Estimated by a model fitted to DFT

ML-r2SCAN meta-GGA predicts that diffusion of interstitial zinc in alumina (R-3c, No. 167) (corundum, q = 0) has a migration barrier of 1.47 eV.

estimated HSE06 hybrid DFT predicts that a Li_Hf-P_Hf pair in monoclinic hafnium oxide (remark: shallow levels aren't counted) has a transition level above valence band (0/-2) of 1.62 eV.

ML-estimated r2SCAN meta-GGA gives diffusion of interstitial ruthenium in silicon carbide (F-43m, No. 216) (3C, q = +1) a migration barrier of 2.24 eV.

surrogate HSE06 hybrid DFT gives a Be_Zr-Zr_i pair in m-zirconia (remark: shallow levels aren't counted) a transition level above valence band (-1/-2) of 4.98 eV.

ML-predicted HSE06 hybrid DFT gives a Nb_W-Zr_W pair in 2H-tungsten disulfide (remark: shallow levels aren't counted) a transition level above valence band (-2/-3) of 1.08 eV.

ML-HSE06 hybrid DFT predicts that a F_i-Ga_i pair in wurtzite gallium nitride has a binding energy (positive if they attract) (Fermi level at the valence band's top) of 0.8 eV.

ML-estimated HSE06 hybrid DFT gives an Y_Ga-O_i pair in cubic gallium arsenide a binding energy (positive if they attract) (Fermi level at mid-gap) of 0.32 eV.

ML-predicted HSE06 hybrid DFT gives an Ag_Si-V_Si pair in diamond cubic silicon (Fd-3m, No. 227) (remark: shallow levels aren't counted) a transition level above valence band (-1/-2) of 1.1 eV.

estimated HSE06 hybrid DFT predicts that a Cl_N-Mg_B pair in hexagonal boron nitride (remark: shallow levels aren't counted) has a transition level above valence band (+2/+1) of 0.22 eV.

estimated HSE06 hybrid DFT predicts that a K_i-K_i pair in alpha-quartz silica (remark: shallow levels aren't counted) has a transition level above valence band (+2/0) of 5.05 eV.

estimated HSE06 hybrid DFT gives P on In's site next to Si on O's site in bixbyite In2O3 (Ia-3) a binding energy (positive if they attract) (P_In(+2) + Si_O(0) → P_In–Si_O(+2)) of 2.14 eV.

ML-estimated r2SCAN meta-GGA predicts that diffusion of interstitial vanadium in IGZO (P2/m, No. 10) (ordered crystalline, q = +4) has a migration barrier of 1.4 eV.

ML-predicted r2SCAN meta-GGA predicts that V_N-mediated Ga_N diffusion in titanium nitride (Fm-3m, No. 225) (rock-salt) has a migration barrier of 3.57 eV.

ML-predicted HSE06 hybrid DFT predicts that a Nb_Ti-Cu_i pair in anatase (titanium dioxide) has a binding energy (positive if they attract) (between neutral defects) of -0.06 eV.

estimated HSE06 hybrid DFT predicts that S on O's site next to Sr on Zn's site in wurtzite ZnO (P63mc) has a binding energy (positive if they attract) (S_O(+2) + Sr_Zn(0) → S_O–Sr_Zn(+2)) of 0.34 eV.

ML-HSE06 hybrid DFT predicts that diffusion of interstitial selenium in magnesium oxide (Fm-3m, No. 225) (rock-salt, q = +2) has a migration barrier of 1.46 eV.

ML-estimated HSE06 hybrid DFT predicts that a Zr_Ga-N_i pair in β-gallium oxide (remark: shallow levels aren't counted) has a transition level above valence band (+1/0) of 2.03 eV.